# Approximate values from a learned model for materials that may not exist

| compound | theory | remark | hole barrier [eV] |
|---|---|---|---|
| Mo2N(001) (I41/amd)/NaTmS2(0001) (R-3m) Schottky contact | ML-r²SCAN+rVV10 with HSE06 band edges | this method failed a lab check; 4f levels left out | 2.18 |
| TmTl(111) (Pm-3m)/HfO2(11-1) (P21/c) Schottky contact | ML-r²SCAN+rVV10 with HSE06 band edges | this method failed a lab check; 4f levels left out | 4.71 |